Estimates for ideal, clean interfaces

## orthorhombic MoP2(111) on cubic TiIr3(100)
estimated r²SCAN+rVV10 results
ideal work of separation (W_sep): 4.22 J m-2

## Cu(001) on OsO2(101) (rutile structure)
estimated r²SCAN+rVV10 results
remark: this method has passed no lab check, and failed one on pairs that react
separation work: 1.99 J m-2

## cubic Ca(110) on tetragonal BaO2(001)
estimated r²SCAN+rVV10 results
remark: this method failed a lab check: work of separation
ideal work of separation (W_sep): 3.01 J m-2

## cubic HoTe(100) on tetragonal AgLaOS(102)
estimated r²SCAN+rVV10 results
remark: this method failed a lab check: work of separation
ideal work of separation (W_sep): 0.99 J m-2

## cubic GeTe(110) on cubic Ge(100)
estimated r²SCAN+rVV10 results
ideal work of separation (W_sep): 1.38 J m-2

## Pb(001) on SrHfO3(001) (orthorhombic perovskite structure)
estimated r²SCAN+rVV10 results
remark: this method failed a lab check: a work of adhesion's change between two substrates
separation work: 0.55 J m-2

## I4/mmm Gd2BiO2(101) on Fm-3m Co2FeAl(111)
estimated r²SCAN+rVV10 results
ideal work of separation (W_sep): 2.5 J m-2

## hexagonal Ru(0001) on rhombohedral PdCoO2(0001)
estimated r²SCAN+rVV10 results
ideal work of separation (W_sep): 5.39 J m-2

## Fm-3m TaN(100) on P6/mmm LaZn5(11-21)
estimated r²SCAN+rVV10 results
ideal work of separation (W_sep): 1.78 J m-2

## cubic Ra(100) on cubic Ca2Ta2O7(100)
estimated r²SCAN+rVV10 results
remark: this method failed a lab check: work of separation
ideal work of separation (W_sep): 1.13 J m-2

## W(111) (Pm-3n) on trigonal Sb2Te(0001)
estimated r²SCAN+rVV10 results
ideal work of separation (W_sep): 3.26 J m-2

## tetragonal MnIr(101) on cubic V3Si(100)
estimated r²SCAN+rVV10 results
ideal work of separation (W_sep): 4.49 J m-2

## hexagonal Ta2AlC(0001) on hexagonal TaS2(0001)
estimated r²SCAN+rVV10 results
ideal work of separation (W_sep): 2.91 J m-2

## cubic Cu(111) on cubic Ti2C(110)
estimated r²SCAN+rVV10 results
ideal work of separation (W_sep): 3.53 J m-2

## P21/m NbSe3(001) on R-3m PdCoO2(01-15)
estimated r²SCAN+rVV10 results
ideal work of separation (W_sep): 1.46 J m-2

## trigonal PtSe2(0001) on orthorhombic Cu2CdSiS4(010)
estimated r²SCAN+rVV10 results
remark: this method failed a lab check: work of separation
ideal work of separation (W_sep): 0.41 J m-2

## orthorhombic TiGe2(111) on cubic YMg(100)
estimated r²SCAN+rVV10 results
ideal work of separation (W_sep): 3.1 J m-2

## Pm-3m TmIn3(100) on Im-3m Fe(110)
estimated r²SCAN+rVV10 results
ideal work of separation (W_sep): 2.53 J m-2

## P4/mmm Ba2Nb5O9(001) on F-43m VFeSb(110)
estimated r²SCAN+rVV10 results
remark: this method failed a lab check: work of separation
ideal work of separation (W_sep): 1.41 J m-2

## cubic AlSb(110) on orthorhombic OsAs2(010)
estimated r²SCAN+rVV10 results
ideal work of separation (W_sep): 1.08 J m-2

## orthorhombic InBr(010) on cubic ZrO2(111)
estimated r²SCAN+rVV10 results
ideal work of separation (W_sep): 0.38 J m-2

## cubic NbRh3(110) on hexagonal Ho(10-10)
estimated r²SCAN+rVV10 results
ideal work of separation (W_sep): 4.51 J m-2

## Au(001) on Al-ended AlB2(0001) (aluminium diboride structure)
estimated r²SCAN+rVV10 results
remark: this method has passed no lab check, and failed one on pairs that react
separation work: 3.1 J m-2

## tetragonal Bi2O2Se(112) on orthorhombic Sr2Sn(101)
estimated r²SCAN+rVV10 results
ideal work of separation (W_sep): 2.02 J m-2

## Pt(001)/Ta2C(01−12) interface
estimated r²SCAN+rVV10 results
remark: this method has passed no lab check, and failed one on pairs that react
separation work: 5.31 J m-2

## cubic LaMg(100) on rhombohedral KErTe2(10-11)
estimated r²SCAN+rVV10 results
remark: this method failed a lab check: work of separation
ideal work of separation (W_sep): 0.91 J m-2

## rhombohedral RbLuO2(0001) on tetragonal YPO4(100)
estimated r²SCAN+rVV10 results
ideal work of separation (W_sep): 0.45 J m-2

## Cu(111)/Ca-ended CaTiO3(010) interface
estimated r²SCAN+rVV10 results
remark: this method failed a lab check: a work of adhesion's change between two substrates
separation work: 0.89 J m-2

## cubic Fe(110) on tetragonal LaCuOSe(101)
estimated r²SCAN+rVV10 results
remark: this method failed a lab check: work of separation
ideal work of separation (W_sep): 1.85 J m-2

## Immm Nb3B4(001) on P21/m ZrTe3(001)
estimated r²SCAN+rVV10 results
ideal work of separation (W_sep): 2.06 J m-2

## orthorhombic PtGe(001) on monoclinic Lu2Si2O7(110)
estimated r²SCAN+rVV10 results
remark: this method failed a lab check: work of separation
ideal work of separation (W_sep): 0.79 J m-2

## Fm-3m PbSe(110) on I41/amd HfSiO4(100)
estimated r²SCAN+rVV10 results
ideal work of separation (W_sep): 0.89 J m-2